Surrogate-model predictions:

[ML-r2SCAN meta-GGA] Ba2LaZn2 (Cmmm): reflectance at 550 nm = 58.4 %
[ML-r2SCAN meta-GGA] LaAu11Al (C2/m): reflectance at 550 nm = 61.7 %
[ML-r2SCAN meta-GGA] Ti2NiGe2 (C2/m): reflectance at 550 nm = 49.4 %
[ML-r2SCAN meta-GGA] In₅Sn₃Te (P6₃/mcm, No. 193): reflectance at 550 nm = 78.7 %
[ML-r2SCAN meta-GGA] Rh₂CoAl (P4/mmm, No. 123): reflectance at 550 nm = 54.7 %
[ML-r2SCAN meta-GGA] CaLaPd₂ (Pmc2₁, No. 26): reflectance at 550 nm = 46.7 %
[ML-r2SCAN meta-GGA] CaGa₂Al (Pmmm, No. 47): reflectance at 550 nm = 63.3 %
[ML-r2SCAN meta-GGA] Ca2SnAs2 (P4/mbm): reflectance at 550 nm = 44.0 %